# Approximate values from a learned model for real and hypothetical materials (not first-principles results)

When Lu4V4Bi3I3O26 (Pca21, no. 29) is calculated with ML-r2SCAN meta-GGA (remark: without LO-TO splitting), the highest zone-center phonon frequency is 914 cm⁻¹.
When a-SiO2/a-HfO2 (oxide layer: 75% Nb + 25% Zr) is calculated with ML-r2SCAN meta-GGA (remark: a learned potential made the glass; this method failed a lab check; the HfO2 is largely crystalline), the threshold shift is -0.163 V.
When the CuBS2(110)/ZnIn2Se4(100) interface is calculated with ML-r2SCAN+rVV10 with HSE06 band edges, the valence offset (film less substrate) is 0.57 eV.
We ran ML-r2SCAN+U and HSE06 on Cd2MnPbO6 (P21/c, no. 14) and found that its electronic permittivity is 6.23.
When H-terminated diamond(111) contacted by LaIr2 is calculated with ML-r2SCAN meta-GGA, the interface energy is 0.39 J/m².
We ran ML-r2SCAN+rVV10 on SrBiAs (Cmcm, no. 63) and found that its formation energy is -0.82 eV per atom.
When a Zn0.75Mg0.25S0.0625Te0.9375/Ga0.125Al0.875Sb heterostructure, coherently strained to (001)-oriented Al0.625Ga0.375Sb is calculated with ML-HSE06 with spin–orbit coupling (remark: this method failed a lab check), the electron barrier from the first layer into the second is 0.04 eV.
When In0.5625Ga0.4375As/Hg0.4375Mg0.5625Se on InP(001) is calculated with ML-HSE06 with spin–orbit coupling (remark: this method failed a lab check), the electron barrier from the first layer into the second is 0.08 eV.
When Rb3Li3HgBr8 (Pmm2, no. 25) is calculated with ML-r2SCAN+rVV10, the formation energy is -1.58 eV per atom.
When VN(110) covered by Sb(0001) is calculated with ML-r2SCAN+rVV10 (remark: this method failed a lab check), the work of separation is 1.16 J/m².
When AuSi (Imma, no. 74) is calculated with ML-revTPSS, the shear modulus is 29.1 GPa.
We ran ML-r2SCAN+rVV10 on ordered ZnSnAs0.5P1.5 (C2, no. 5) and found that its shear modulus is 42.0 GPa.
When Nd2Fe9Co6CuIr11 (Pmmm) is calculated with ML-r2SCAN meta-GGA, the shear modulus is 88 GPa.
When Nb3V2Ru (211) (P4/mmm, no. 123) is calculated with ML-r2SCAN meta-GGA, the surface energy is 2.73 J/m².
When Ca3TeS2 (P-3m1, no. 164) is calculated with ML-r2SCAN+rVV10 (remark: without LO-TO splitting), the highest zone-center phonon frequency is 300 cm⁻¹.
We ran ML-r2SCAN+rVV10 on CsHgLaP2 (C2/m, no. 12) and found that its hole mass is 0.71 m_e.
When CuHfO3 (P63mc, no. 186) is calculated with ML-r2SCAN meta-GGA, the bulk modulus is 165 GPa.
We ran ML-r2SCAN+rVV10 on non-crystalline 40.9ZrO2·26.9HfO2·24.7SiO2·7.5Al2O3 (remark: a learned potential made the glass) and found that its formation energy is -3.44 eV/atom.
When Cs3H6TeSe6Cl3 (R-3c, no. 167) is calculated with ML-r2SCAN meta-GGA, the mean electron effective mass is 0.92 electron masses.
We ran ML-r2SCAN+rVV10 on MgZrSe3 (I41/amd, no. 141) and found that its mean electron effective mass is 0.51 electron masses.
We ran ML-r2SCAN meta-GGA on the C–N antisite pair in C13H18N2O5 (P21, no. 4) (charge: 0) and found that its energy to exchange two nearby atoms is 1.09 eV.
We ran ML-r2SCAN meta-GGA on non-crystalline 98.5SiO2·1.5Y2O3 (remark: a learned potential made the glass) and found that its formation energy is -2.94 eV/atom.
We ran ML-HSE06 hybrid DFT on a Sb-site vacancy in BeSiSbP (I212121, no. 24) (remark: further charges may be stable) and found that its transition level above valence band (+1/0) is 0.45 eV.
When K3Rb3Na3Sb3P11 (Cm, no. 8) is calculated with ML-r2SCAN+rVV10, the formation energy is -0.48 eV per atom.
When a Tc(0001)/MgO(100) stack is calculated with ML-r2SCAN+rVV10 with HSE06 band edges (remark: this method failed a lab check), the electron barrier is 3.19 eV.
We ran an ML model of a dielectric-dependent hybrid with spin–orbit coupling on a PbTiO3/LaLuO3 heterostructure, coherently strained to (001)-oriented La0.5Bi0.5InO3 (remark: this method failed a lab check) and found that its hole barrier from the first layer into the second is 0.67 eV.
We ran ML-r2SCAN+rVV10 with HSE06 band edges on I4/mmm Sr2ZnN2(001) on R-3c Al2O3(0001) and found that its valence offset (film less substrate) is 3.98 eV.
We ran ML-r2SCAN meta-GGA on MgLaAgS3 (Cmcm, no. 63) (remark: without LO-TO splitting) and found that its highest zone-center phonon frequency is 312 cm⁻¹.
We ran ML-HSE06 hybrid DFT on C substituting for P in BaP2TeO8 (R32, no. 155) (remark: further charges may be stable) and found that its transition level above valence band (0/-1) is 1.19 eV.
We ran ML-r2SCAN+rVV10 on P-3m1 CaO2H2(0001) on Pnma Sr3GeO(100) (remark: this method failed a lab check) and found that its work of separation is 0.74 J/m².
We ran ML-r2SCAN with HSE06's shift on amorphous Ta60Si25Co15 oxide (remark: a learned potential made the glass; this method failed a lab check) and found that its estimated Tauc gap is 4.75 eV.
When a NaSbO3/BiIn0.5Ga0.5O3 heterostructure, coherently strained to (001)-oriented SrSnO3 is calculated with an ML model of a dielectric-dependent hybrid with spin–orbit coupling (remark: this method failed a lab check), the electron barrier from the first layer into the second is 1.93 eV.